Predictions of a model fitted to DFT for possibly hypothetical materials:

- SrPd2Cu3 (space group P6/mmm): ML-DFT-r2SCAN formation energy -0.30 eV/atom